## SrGa₂As₂O [R3m, rhombohedral], neutral O vacancy defect, O-rich conditions
ML-r2SCAN results
formation energy: 4.57 eV

## Np₃Cd₇Sb₇Br₇O₂₂ [P3, trigonal], W dopant on a Sb site
ML-r2SCAN with HSE06 band edges results
remark: further charges may be stable
(0/-) defect level above the top of the valence band: 2.34 eV